- NiPdSi2 (space group P21/m), Ni and Pd on each other's sites, charge: 0: ML-r²SCAN swap energy ΔE$_{swap}$ for two nearby atoms 0.13 eV
- MgCdP$_2$O$_7$ (space group C2), Mg_Cd + Cd_Mg antisite pair, charge: 0: ML-r²SCAN swap energy ΔE$_{swap}$ for two nearby atoms 0.10 eV
- HfAl$_2$ (space group P6$_3$/mmc), Al_Hf + Hf_Al antisite pair, charge: 0: ML-r²SCAN swap energy ΔE$_{swap}$ for two nearby atoms 2.84 eV
- NpRu$_2$ (space group Fd$\bar{3}$m), Np_Ru + Ru_Np antisite pair, charge: 0: ML-r²SCAN swap energy ΔE$_{swap}$ for two nearby atoms 1.60 eV
- AgB4Rh (space group Fm-3m), B and Ag on each other's sites, charge: 0: ML-r²SCAN swap energy ΔE$_{swap}$ for two nearby atoms 3.61 eV
- ZrGe (space group Pnma), Ge and Zr on each other's sites, charge: 0: ML-r²SCAN swap energy ΔE$_{swap}$ for two nearby atoms 5.10 eV
- Y$_2$AgSi$_3$ (space group P6/mmm), Ag_Si + Si_Ag antisite pair, charge: 0: ML-r²SCAN swap energy ΔE$_{swap}$ for two nearby atoms 1.09 eV
- Sc$_5$Co$_4$Zn (space group P4/mmm), Sc_Co + Co_Sc antisite pair, charge: 0: ML-r²SCAN swap energy ΔE$_{swap}$ for two nearby atoms 2.23 eV